Estimates for ideal, clean interfaces

formula  functional  remark  work of separation per unit area [J/m^2]
film of titanium diselenide (0001) on arsenic telluride (001)  ML-r²SCAN+rVV10  this method failed a lab check: work of separation  0.3
film of Co₂FeGa (100) on Mn₂Au (001)  ML-r²SCAN+rVV10  -  3.76
film of tin telluride (100) on hexagonal cadmium sulfide (11-20)  ML-r²SCAN+rVV10  -  0.37
film of YAg (110) on divanadium carbide (110)  ML-r²SCAN+rVV10  -  3.31